# Predictions of a model fitted to DFT (not simulated directly)

At the ML-r²SCAN level, RhFeRuO6 (space group P-31c) shows a largest spin moment within a sphere of 3.86 μB.

At the ML-r2SCAN+U level, monoclinic Sr2MnWO6 (space group C2/m) shows a largest spin moment within a sphere of 4.23 μB.

At the ML-r²SCAN level, Al2Co2NiRhGa2 (space group P-4m2) shows a mean interband ε2 from 800 to 2500 nm of 18.3.

At the ML-r²SCAN level, tetragonal Cr3Pd12In (space group P4/mmm) shows a states at Fermi level of 1.19 per eV per atom.

At the ML-r2SCAN+U level, monoclinic AmCuPO4 (space group C2/c) shows a formation energy with spin-orbit coupling of -2.48 eV/atom.

According to ML-r²SCAN, monoclinic Ni7Ir3 (space group C2/m) has a reflectance (633 nm) of 71.4 %.

According to ML-r²SCAN, Au3In2Sn (space group Cmcm) has a highest plasma frequency of 6.85 eV.

At the ML-r2SCAN+rVV10 level, a neutral vacant Bi site in triclinic Lu4Sc2GaBiO12 (space group P1) shows a change of the net moment by a vacancy of 0.954 μB.